ML-r²SCAN gives C7H5Br2O2Ta (space group P21/m) a r2SCAN Eg w/o SOC of 2.36 eV.

ML-r²SCAN predicts that KNaAg2Se2 (space group P-3m1) has a r2SCAN Eg w/o SOC of 0.52 eV.

ML-r²SCAN gives SrYAl3O7 (space group Cmm2) a r2SCAN Eg w/o SOC of 5.00 eV.

ML-r²SCAN predicts that RbLi4Cl5 (space group C2/m) has a r2SCAN Eg w/o SOC of 6.23 eV.

ML-r²SCAN gives Bi2InO4F (space group P1) a r2SCAN Eg w/o SOC of 2.79 eV.

ML-r²SCAN predicts that Mg4Zn7Te4S8 (space group I222) has a r2SCAN Eg w/o SOC of 1.51 eV.

ML-r²SCAN gives Ag3YIn2O6 (space group I4mm) a r2SCAN Eg w/o SOC of 0.75 eV.

ML-r²SCAN gives K2Li2CeO4 (space group C2/m) a r2SCAN Eg w/o SOC of 2.69 eV.

ML-r²SCAN predicts that Cu3VO(CO3)(O2)2 (space group Cm) has a r2SCAN Eg w/o SOC of 0.88 eV.

ML-r²SCAN gives SbSO4 (space group Cc) a r2SCAN Eg w/o SOC of 3.85 eV.

ML-r²SCAN gives CaAl2Se4 (space group P21/c) a r2SCAN Eg w/o SOC of 3.27 eV.

ML-r²SCAN gives Mg2ZnO3 (space group Fddd) a r2SCAN Eg w/o SOC of 3.74 eV.

ML-r²SCAN gives TmBiS3 (space group P63) (remark: 4f levels left out) a r2SCAN Eg w/o SOC of 1.97 eV.

ML-r²SCAN gives Ta2N3F (space group C2/m) a r2SCAN Eg w/o SOC of 2.07 eV.

ML-r²SCAN gives Sr2LaNbN4 (space group Pmn21) a r2SCAN Eg w/o SOC of 2.10 eV.

ML-r²SCAN predicts that Y2SBrOF (space group P1) has a r2SCAN Eg w/o SOC of 3.71 eV.

ML-r²SCAN predicts that Cs3TeS4F (space group P-43m) has a r2SCAN Eg w/o SOC of 2.29 eV.

ML-r²SCAN gives Rb2InAs2 (space group P21/c) a r2SCAN Eg w/o SOC of 1.18 eV.

ML-r²SCAN gives Zn3Cd3Sb2Cl6 (space group P4mm) a r2SCAN Eg w/o SOC of 1.14 eV.

ML-r²SCAN predicts that Sr2Sc2O5 (space group C2/m) has a r2SCAN Eg w/o SOC of 3.93 eV.

ML-r²SCAN gives Fr4RbBr5 (space group I4/m) a r2SCAN Eg w/o SOC of 4.51 eV.

ML-r²SCAN predicts that Rb3Cd2PtCl9 (space group P-3m1) has a r2SCAN Eg w/o SOC of 1.39 eV.

ML-r²SCAN gives GaSn4As5 (space group R3m) a r2SCAN Eg w/o SOC of 0.29 eV.

ML-r²SCAN predicts that RbY(SeO3)F2 (space group P-1) has a r2SCAN Eg w/o SOC of 5.20 eV.

ML-r²SCAN predicts that Cs4MgBi2 (space group Pbca) has a r2SCAN Eg w/o SOC of 0.74 eV.

ML-r²SCAN predicts that NaBeRbF4 (space group P21/m) has a r2SCAN Eg w/o SOC of 7.84 eV.

ML-r²SCAN predicts that SnGe3H8F8 (space group P1) has a r2SCAN Eg w/o SOC of 5.35 eV.

ML-r²SCAN gives PbBAsO5 (space group R-3m) a r2SCAN Eg w/o SOC of 4.03 eV.

ML-r²SCAN gives AgGaAlP5 (space group I-4) a r2SCAN Eg w/o SOC of 1.29 eV.

ML-r²SCAN gives N14H10Cl4 (space group P21) a r2SCAN Eg w/o SOC of 4.24 eV.

ML-r²SCAN gives CdSe (space group P42/mnm) a r2SCAN Eg w/o SOC of 1.23 eV.

ML-r²SCAN predicts that CdSe2 (space group Pa-3) has a r2SCAN Eg w/o SOC of 1.01 eV.